Estimates, from a fitted model

Columns: ML-estimated high-frequency dielectric constant; ML-estimated mean atomic volume [Å³/atom]; ML-estimated static dielectric constant; ML-estimated volume modulus [GPa]; ML-estimated characteristic Debye temperature [K]
Ti3N4 (P6_3/m) 12.6, 9.83, 66, 235, 730
Ba2Mg2Sc12O22 3.99, 12.26, 17.6, 156, 590